- half-Heusler NbCoGe: ML-r2SCAN pressure derivative of the band gap 4 meV/GPa
- SrAl2SiSb4 (space group Pmn21): ML-r2SCAN me* along c 0.4 m₀
- Th4Te5 (space group I4/m): ML-r2SCAN absorptive part of the interband relative permittivity at 3 eV 4.0
- Al2CuAuSe4 (space group P2/m): ML-r2SCAN predicted Eg (direct) 1.2 eV
- La2Ir4ZnGa3 (space group P-4m2): ML-r2SCAN B/G 3.7
- SrYAgSe3 (space group C2/m): ML-r²SCAN + SOC spin splitting of the conduction band 0 meV
- BaCaCo (space group P21/m): ML-r²SCAN+rVV10 elastic constant C33 27 GPa
- beryllium nitride (Be3N2) (space group Pnma): ML-r2SCAN F_vib(298 K) 112 meV atom⁻¹
- LaCu3O2(SeO3)2Cl (space group Pmmn): ML-r2SCAN B/G 2.8
- KBaMnO4 (space group Pnma): ML-r²SCAN+U vibrational zero-point energy 56 meV atom⁻¹
- CrMoO4 (space group I-4): ML-r²SCAN+U F_vib(50 K) 75 meV atom⁻¹
- Y2CoRhAl4 (space group Amm2): ML-r2SCAN absorptive part of the interband relative permittivity at 0.5 eV 57
- KBiGeS3 (space group P3m1): ML-r²SCAN shifted to the HSE06 gap + SOC n (E ∥ c, λ = 589 nm) 3.2
- Y4Ni2Ir3 (space group P2/m): ML-r2SCAN absorptive part of the interband relative permittivity at 5 eV 8.0
- Sr(001) on SrHfO3(001) (orthorhombic perovskite structure): ML-r²SCAN+rVV10 (remark: this method failed a lab check) W_adh (upper limit 2 × metal surface energy) 0.8 J m-2
- BaLaAuSSe2 (space group Cmcm): ML-r²SCAN+rVV10 and r²SCAN max. polar LO freq. 254 cm⁻¹